These calculated values have been blurred a little, so none is exact.

For the E_bind for EF at midgap (positive if bound) for the fluorine-vacancy pair (F_O–V_O) in cassiterite (SnO2), the approximate HSE06 value is about -0.49 eV.
For the gallium-lithium pair (Ga_Si–Li_i) in Si-I, the E_bind for Ga_Si[-1] + Li_i[+1] -> (Ga_Si-Li_i)[0] (positive if bound) expected from approximate r²SCAN is 0.48 eV.
For a crystalline HfMoC2/a-Al2O3 stack, with 4.5 O/nm² at the interface (remark: a learned potential made the glass), the work per unit area to separate the interface without relaxation expected from approximate r²SCAN is about 2.75 J m-2.
We report the approximate r²SCAN migration barrier along [0 0 1] for Sn migration by the interstitial mechanism in SiO2 (P3221, α-quartz, charge +2) (remark: The lowest form's or the saddle's largest moves, in the smaller cell and then in HSE06, add up to over 0.8 Å, so HSE06's value is less sure) as 0.12 eV.
According to approximate r2SCAN+rVV10 with HSE06 band edges, the electron barrier from Lu2Si2O7 into NaH for rock-salt NaH(100) deposited on β-Lu2Si2O7(110) equals 0.2 eV.
Q: What is the approximate r²SCAN energy barrier for three-dimensional migration for Ta migration by the interstitial mechanism in SiC (F-43m, 3C, charge +1) (remark: r2SCAN's barrier changed by -0.30 eV from the smaller supercell to the larger, so it may not be converged in the cell's size; In r2SCAN, at the lowest form, the triplet lies only +0.33 eV from the closed shell before it relaxes, and it has a path only in the smaller cell)? A: about 1.7 eV.
In this work, the work per unit area to separate the interface without relaxation for crystalline W3TaN4 on amorphous ZrO2 with 4.5 O/nm² between them (remark: a learned potential made the glass) at the approximate r²SCAN level is about 4.49 J m-2.
With exchange and correlation described by approximate r2SCAN+rVV10 with HSE06 band edges, the hole barrier from CaSnO3 into BaTiO3 for Pnma CaSnO3(001) on R3m BaTiO3(11-20) is -0.71 eV.
Result for the barium-strontium pair (Ba_Hf–Sr_Hf) in monoclinic HfO2, approximate HSE06 level, metastable trap depth Ec − Et (-1/-2): about 4.4 eV.
With approximate HSE06, the energy change on moving the impurity from the main interface site to the N site in the second atomic layer of GaN for P in place of N at the interface of AlN on GaN(0001) (2.85×10¹⁴ per cm²) is about 0.0 eV.
What does approximate r²SCAN give for the (2 0 1) in-plane migration barrier (upper bound) of migration of the chromium interstitial in Al2O3 (C2/m, θ-phase, neutral, unpaired electrons: 4)? about 2.2 eV.
The approximate r²SCAN prediction for the metastable trap level Et − Ev (-1/-2) of the titanium-nitrogen pair (Ti_Hf–N_i) in monoclinic HfO2 (remark: Ti_Hf–N_i can rearrange into a lower defect) is 3.3 eV.
Based on approximate r²SCAN, the energy barrier for three-dimensional migration for Be migration by the vacancy mechanism in MgO (Fm-3m, rock-salt, on Mg's site, paired with a vacancy of Mg, charge -2) is estimated at 1.95 eV.
